Estimates for ideal, clean interfaces

Compound & Functional & Remark & Separation work [J/m2] \\
\hline
tetragonal Ti$_{5}$Se$_{4}$(100) deposited on cubic BAs(110) & ML-predicted r²SCAN+rVV10 & this method failed a lab check: work of separation & 1.1 \\
Cmc21 ZrGeTe4(010) on P63/mmc MoS2(0001) & ML-predicted r²SCAN+rVV10 & - & 0.2 \\
ε-Cu$_{15}$Si$_{4}$(100) deposited on orthorhombic CaSO$_{4}$(010) & ML-predicted r²SCAN+rVV10 & this method failed a lab check: work of separation & 0.4 \\
hexagonal ScB$_{2}$(10-11) deposited on hexagonal Ta$_{5}$N$_{6}$(0001) & ML-predicted r²SCAN+rVV10 & - & 3 \\
body-centered tetragonal In(101) deposited on rhombohedral Bi$_{2}$Se$_{3}$(0001) & ML-predicted r²SCAN+rVV10 & this method failed a lab check: work of separation & 0.5 \\
fcc Cu(100) deposited on cubic CoAl$_{2}$O$_{4}$(100) & ML-predicted r²SCAN+rVV10 & this method failed a lab check: work of separation & 1.6 \\
hexagonal Sr(10-11) deposited on trigonal Ni$_{2}$In$_{3}$(10-10) & ML-predicted r²SCAN+rVV10 & - & 1.9 \\
cubic LuMg(111) deposited on β-Ta$_{2}$N(0001) & ML-predicted r²SCAN+rVV10 & - & 3.8 \\